ML-r²SCAN gives TaCo2Ga on ZnSe(110) an interface energy E_int of 1.65 J m⁻².
ML-r²SCAN gives VSn2 on Cd2SeTe(110) an interface energy E_int of 0.63 J m⁻².
ML-r²SCAN gives PdGa on AlGaAs2(110) an interface energy E_int of 1.00 J m⁻².
ML-r²SCAN gives Sn4As3 on a GaN(10-10) substrate an interface energy E_int of 1.35 J m⁻².
ML-r²SCAN gives NiB on ZnO(000-1) an interface energy E_int of 0.87 J m⁻².
ML-r²SCAN predicts that Ca5Si3 on a GaAs(110) substrate has an interface energy E_int of -0.61 J m⁻².
ML-r²SCAN predicts that OsB2 on a GaP(100) substrate has an interface energy E_int of 1.65 J m⁻².
ML-r²SCAN gives PtSi on Cd2SeTe(001) an interface energy E_int of 0.78 J m⁻².